Estimated by a model fitted to DFT

Task: estimate the ML-predicted r2SCAN+rVV10 result for Sr (10-11) (P63/mmc)/TiTe2 (0001) (P-3m1).
Answer: ideal work of separation (W_sep) 1.5 J/m²

Task: estimate the ML-predicted r2SCAN+rVV10 result for Mn5Ge3 (10-10) (P63/mcm)/Nb3Au (110) (Pm-3n).
Answer: ideal work of separation (W_sep) 3.8 J/m²

Q: What does ML-predicted r2SCAN+rVV10 give for Cmcm LaRh(001) on I4/mmm WSi2(110)?
A: The ideal work of separation (W_sep) is 2.8 J/m².

Q: What does ML-predicted r2SCAN+rVV10 give for V3Si (100) (Pm-3n)/SrHBr (001) (P4/nmm) (remark: this method failed a lab check: work of separation)?
A: The ideal work of separation (W_sep) is 0.5 J/m².

Q: What does ML-predicted r2SCAN+rVV10 give for Er (0001) (P63/mmc)/W5Si3 (110) (I4/mcm)?
A: The ideal work of separation (W_sep) is 3.7 J/m².

Task: estimate the ML-predicted r2SCAN+rVV10 result for SiC (110) (F-43m)/InGaZnO4 (11-20) (R3m).
Answer: ideal work of separation (W_sep) 3.5 J/m²

Q: What does ML-predicted r2SCAN+rVV10 give for MoP2 (021) (Cmc21)/Ti (0001) (P63/mmc)?
A: The ideal work of separation (W_sep) is 4.2 J/m².

Q: What does ML-predicted r2SCAN+rVV10 give for P-6m2 ZrTe(10-10) on P6/mmm SrPd5(10-10)?
A: The ideal work of separation (W_sep) is 1.7 J/m².

Q: What does ML-predicted r2SCAN+rVV10 give for P63/mmc Mg(0001) on Pm-3m HfRu(111)?
A: The ideal work of separation (W_sep) is 3.2 J/m².

Q: What does ML-predicted r2SCAN+rVV10 give for Mo3Al2C (100) (P4132)/WP2 (010) (Cmc21)?
A: The ideal work of separation (W_sep) is 3 J/m².

Q: What does ML-predicted r2SCAN+rVV10 give for Fm-3m CoSi2(111) on P63/mmc Os(0001)?
A: The ideal work of separation (W_sep) is 4.3 J/m².

Task: estimate the ML-predicted r2SCAN+rVV10 result for Fd-3m LaRu2(110) on Pnma CaZrO3(100) (remark: this method failed a lab check: work of separation).
Answer: ideal work of separation (W_sep) 2 J/m²

Task: estimate the ML-predicted r2SCAN+rVV10 result for GeO2 (100) (P42/mnm)/Sc2Si2O7 (110) (C2/m).
Answer: ideal work of separation (W_sep) 0.4 J/m²

Q: What does ML-predicted r2SCAN+rVV10 give for P-6m2 NbN(10-10) on P-3m1 BaMg2P2(10-11) (remark: this method failed a lab check: work of separation)?
A: The ideal work of separation (W_sep) is 0.8 J/m².

Task: estimate the ML-predicted r2SCAN+rVV10 result for Ba3SnO (110) (Pm-3m)/TiGa3 (112) (I4/mmm).
Answer: ideal work of separation (W_sep) 1 J/m²

Task: estimate the ML-predicted r2SCAN+rVV10 result for IrO2 (110) (P42/mnm)/AgYTe2 (100) (P-421m) (remark: this method failed a lab check: work of separation).
Answer: ideal work of separation (W_sep) 2.1 J/m²